{"formula": "Fm-3m strontium sulfide (100) deposited on Pnma tin selenide (100)", "xc": "ML-r²SCAN+rVV10 with HSE06 band edges", "hole barrier from SrS into SnSe [eV]": -1.2}
{"formula": "I4/mcm silver tetrafluoroaurate (110) deposited on Pmc21 InGaN2(100) [wurtzite (11-20)]", "xc": "ML-r²SCAN+rVV10 with HSE06 band edges", "hole barrier from AgAuF4 into InGaN2 [eV]": -0.8}
{"formula": "R-3m strontium nitride iodide (0001) deposited on F-43m indium phosphide (110)", "xc": "ML-r²SCAN+rVV10 with HSE06 band edges", "hole barrier from Sr2NI into InP [eV]": -0.8}
{"formula": "Pnma neodymium(III) sulfide (101) deposited on P4/nmm bismuth oxychloride (001)", "xc": "ML-r²SCAN+rVV10 with HSE06 band edges", "remark": "4f levels left out", "hole barrier from Nd2S3 into BiOCl [eV]": 2.9}